Calculated results with some random noise added

We ran approximate r2SCAN on Hf on interstitial sites, q = +2 in BN in F-43m (zinc-blende) and found that its migration barrier (in all three dimensions) is 4.09 eV.

When Cr_int(+1) in zinc-blende InP (unpaired electrons: 5) is calculated with approximate HSE06, the migration energy (in all three dimensions) is 0.77 eV.

We ran approximate r2SCAN on As_C bound to a nearest-neighbour C vacancy, q = -1 in diamond (remark: r2SCAN's barrier changed by -0.77 eV from the smaller supercell to the larger, so it may not be converged in the cell's size) and found that its hopping barrier for long-range diffusion (in all three dimensions) is 8.59 eV.

When Ga(Si) diffusing via V(Si) carrying total charge -1 in SiC (4H, unpaired electrons: 2) is calculated with approximate r2SCAN, the kinetic barrier to long-range diffusion (within the (0 0 1) plane) is 4.79 eV.

We ran approximate HSE06 on Be on interstitial sites carrying total charge +2 in GeO2 (α-quartz) and found that its hopping barrier for long-range diffusion (along [0 0 1]) is 0.74 eV.

We ran approximate HSE06 on diffusing H interstitials, q = +1 in HfO2 in P21/c (monoclinic) and found that its kinetic barrier to long-range diffusion (within the (1 0 0) plane) is 0.46 eV.

When Ag atom at an interstitial site in the 0 charge state in hafnon, HfSiO4 (unpaired electrons: 1) is calculated with approximate r2SCAN, the long-range migration barrier (along [0 0 1]) is 0.23 eV.

We ran approximate r2SCAN on interstitial Ar diffusion in Ga2O3 in C2/m (β-phase, charge 0) and found that its rate-limiting migration barrier (along [0 1 0]) is 0.84 eV.

When Au migration by the interstitial mechanism in La2O3 in P-3m1 (hexagonal, charge +1) is calculated with approximate r2SCAN, the hopping barrier for long-range diffusion (within the (0 0 1) plane) is 0.02 eV.

We ran approximate HSE06 on diffusing Ag interstitials [+1] in zinc-blende CdTe and found that its migration barrier (in all three dimensions) is 0.44 eV.

When H interstitial with charge -1 in LaAlO3 (rhombohedral) is calculated with approximate HSE06, the rate-limiting migration barrier (within the (0 0 1) plane) is 1.39 eV.

We ran approximate HSE06 on the -2 state of Zr_Al–V_Al pair in Al2O3 (corundum) and found that its long-range migration barrier (in all three dimensions) is 3.05 eV.

When interstitial Ar atoms in charge state 0 in SnO2 in P42/mnm (rutile) is calculated with approximate r2SCAN, the migration barrier (along [0 0 1]) is 0.01 eV.

When O(i) in CoSi2 in Fm-3m (fluorite-type) is calculated with approximate r2SCAN, the migration barrier (in all three dimensions) is 1.13 eV.